Approximate values: calculated results with some random noise added.

Note that the approximate r2SCAN+rVV10 with HSE06 band edges n-type barrier height for monolayer SnS2 on Ni(111) (remark: the sheet didn't stay whole; this method failed a lab check: a barrier's change between two contacts, against spectra) is 0.49 eV.
Checked the approximate r2SCAN with HSE06 band edges n-type barrier height for a PtAl2/InAlAs2(110) Schottky junction (remark: this method failed its lab check) and got about 0.33 eV.
Based on approximate r2SCAN with HSE06 band edges, the n-type barrier height for a TaN/F-terminated diamond(111) Schottky junction (remark: this method failed its lab check) is estimated at 0.02 eV.
When an I41/amd Sn(110)/Pc Ag2ZnSiS4(010) Schottky contact (remark: this method failed a lab check: a barrier's change between two metals on one substrate) is treated with approximate r2SCAN+rVV10 with HSE06 band edges, the n-type barrier height is about 1.2 eV.
In this work, the n-type barrier height for a Pmmn Cu3Al(100)/P42/mnm ZnSb2O6(101) Schottky contact (remark: this method failed a lab check: a barrier's change between two metals on one substrate) at the approximate r2SCAN+rVV10 with HSE06 band edges level is -0.47 eV.
The approximate r2SCAN+rVV10 with HSE06 band edges n-type barrier height for Fddd TiGe2(010) on F-43m GaSb(111)A (remark: this method failed a lab check: a barrier's change between two metals on one substrate) is 0.76 eV.
With the approximate r2SCAN with HSE06 band edges functional, the n-type barrier height for an Y5Ge3/Ge(111) Schottky junction works out to about 0.21 eV.
What does approximate r2SCAN with HSE06 band edges give for the n-type barrier height of an YRh5/GaN(10-10) Schottky junction (remark: this method failed its lab check)? about 0.54 eV.
Approximate r2SCAN+rVV10 with HSE06 band edges puts the n-type barrier height for a Fd-3m SrPd2(100)/Cmc21 K2Se3(010) Schottky contact (remark: this method failed a lab check: a barrier's change between two metals on one substrate) at about -0.1 eV.
The approximate r2SCAN+rVV10 with HSE06 band edges result for the n-type barrier height of P4/mmm BaNb7O9(001) on Pa-3 PtP2(100) (remark: this method failed a lab check: a barrier's change between two metals on one substrate) is about 1.39 eV.
Checked the approximate r2SCAN with HSE06 band edges n-type barrier height for a RhGa/AlSb(001) Schottky junction (remark: this method failed its lab check) and got 1.38 eV.
Entry for the LaGaO3(100) (orthorhombic perovskite structure)/In(101) interface: approximate r2SCAN+rVV10 with HSE06 band edges n-type barrier height = about 1.85 eV.
This section concerns the ZrO2(001) (tetragonal zirconia structure)/Na(110) interface, whose n-type barrier height in approximate r2SCAN+rVV10 with HSE06 band edges is about 0.5 eV.
The short answer is that the approximate r2SCAN+rVV10 with HSE06 band edges n-type barrier height for a C2/m Ni3Sn4(100)/C2/m As2Te3(100) Schottky contact (remark: this method failed a lab check: a barrier's change between two metals on one substrate) is 0.5 eV.
Within approximate r2SCAN with hybrid band edges, the CBO (Sr0.7Ta0.3O1.45 − 4H-SiC) for a-Sr0.7Ta0.3O1.45 on top of 4H-SiC (remark: a learned potential made the glass; this method failed a lab check: barrier for electrons) comes to -0.4 eV.
Evaluating the n-type barrier height for a CuTe/β-Ga2O3(001) Schottky junction (remark: this method failed its lab check) with approximate r2SCAN with HSE06 band edges gives about 1.3 eV.
For a Pt5Ga3/CdZnTe2(110) Schottky junction (remark: this method failed its lab check), the n-type barrier height at the approximate r2SCAN with HSE06 band edges level of theory is about 0.73 eV.
We consider a NiSi2/Ga2AsP(001) Schottky junction (remark: this method failed a lab check: a barrier's change between two contacts on one III–V crystal; this method failed a lab check: a barrier's change between two nitrides or other such compounds on Si or Ge), for which the approximate r2SCAN with HSE06 band edges n-type barrier height is about 1.62 eV.
